Ni<sub>3</sub>MnTe<sub>8</sub> in C2/m, No. 12 by ML-r²SCAN+rVV10 → bulk modulus under hydrostatic loading 41 GPa
Si<sub>5</sub>Sn<sub>5</sub>Te<sub>8</sub>O<sub>12</sub> in C2/m, No. 12 by ML-DFT (r2SCAN) → bulk modulus under hydrostatic loading 24 GPa